Surrogate-model predictions for possibly hypothetical materials (not simulated directly):

When Pd₂Ba₃As₄ (C2/m) is calculated with ML-r2SCAN+rVV10, the mean sound speed is 2.4 km/s. We ran ML-r2SCAN on TcMgAsF (P4/nmm) and found that its mean sound speed is 3.2 km/s. When MnMgCu₂Te₄ (I4̄) is calculated with ML-r2SCAN+rVV10, the mean sound speed is 1.5 km/s. We ran ML-r2SCAN on ZnCo₄Ni₃ (R3̄m) and found that its mean sound speed is 3.5 km/s.